Estimates from a network trained on simulations for possibly hypothetical materials.

ML-r²SCAN run on Ga3Rh2Ni [P4/mmm] finished: G = 60 GPa
ML-r²SCAN+rVV10 run on BiCs [C2/m] finished: G = 5.2 GPa
ML-r²SCAN run on NdScNa2Te4 [Cm] finished: G = 19.3 GPa
ML-r²SCAN run on CsFeSe2 [C2/c] finished: G = 7.9 GPa